ML-DFT-r2SCAN predicts that Sc6Ru5Zn [Immm] has an energy of formation of -0.57 eV per atom. ML-DFT-HSE06 gives AgNbP2Se6 [P-31c] an energy of formation of -0.38 eV per atom. ML-DFT-r2SCAN predicts that ZnNi2Co [I4/mmm, No. 139] has an energy of formation of -0.09 eV per atom. ML-DFT-r2SCAN gives Ti5Ge3O [P63/mcm] an energy of formation of -1.24 eV per atom. ML-r2SCAN+rVV10 gives InY8Sb3Te4 [R-3m, No. 166] an energy of formation of -1.43 eV per atom. ML-r2SCAN+U predicts that Mn2ZnNa9O3F9 [Fdd2, No. 43] has an energy of formation of -2.63 eV per atom. ML-DFT-r2SCAN gives Sn2Cu5Ge3P5S5 [P-1, No. 2] an energy of formation of -0.28 eV per atom. ML-DFT-r2SCAN predicts that ScIrO3 [R-3] has an energy of formation of -2.15 eV per atom.